Estimates for ideal, clean interfaces

cubic ZrRu(111) on top of B1 LiF(100) by ML-predicted r2SCAN+rVV10 (remark: this method failed a lab check: work of separation) -> work of separation W_sep 0.64 J/m2
hexagonal Mg(10-10) on top of monoclinic Y2SiO5(11-1) by ML-predicted r2SCAN+rVV10 (remark: this method failed a lab check: work of separation) -> work of separation W_sep 0.91 J/m2
hexagonal InGaO3(0001) on top of rhombohedral BaTiO3(11-20) by ML-predicted r2SCAN+rVV10 -> work of separation W_sep 1.44 J/m2
P63/mmc Hf(0001) on Cmc21 Ag5SbS4(110) by ML-predicted r2SCAN+rVV10 (remark: this method failed a lab check: work of separation) -> work of separation W_sep 3.13 J/m2
P63/mmc AuSn(10-10) on P-4m2 AlInAs2(112) [zincblende (110)] by ML-predicted r2SCAN+rVV10 (remark: this method failed a lab check: work of separation) -> work of separation W_sep 1.27 J/m2
Al3Sc(111) on TiN(110) (rock salt structure) by ML-predicted r2SCAN+rVV10 (remark: this method has passed no lab check, and failed one on pairs that react) -> work of separation W_sep 2.71 J/m2
Fm-3m DyH2(111) on I4/mmm OsAl2(001) by ML-predicted r2SCAN+rVV10 (remark: this method failed a lab check: work of separation) -> work of separation W_sep 1.95 J/m2
cubic LaPd3(100) on top of chalcopyrite CuAlTe2(110) by ML-predicted r2SCAN+rVV10 (remark: this method failed a lab check: work of separation) -> work of separation W_sep 1.89 J/m2
TaN(10-10) [P-6m2] on top of α-Al(110) by ML-predicted r2SCAN+rVV10 -> work of separation W_sep 2.15 J/m2
cubic Si(100) on top of rhombohedral RbLuS2(10-11) by ML-predicted r2SCAN+rVV10 -> work of separation W_sep 0.98 J/m2
hexagonal SrPd5(10-10) on top of cubic GaN(111)A by ML-predicted r2SCAN+rVV10 (remark: this method failed a lab check: work of separation) -> work of separation W_sep 3.48 J/m2
CrB-type NiB(010) on top of orthorhombic CuSe2(010) by ML-predicted r2SCAN+rVV10 -> work of separation W_sep 1.08 J/m2